Estimated by a model fitted to DFT

CsCl-type HoHg(110) with a tetragonal WSi2(101) overlayer / estimated r2SCAN+rVV10 / separation work 2.8 J/m²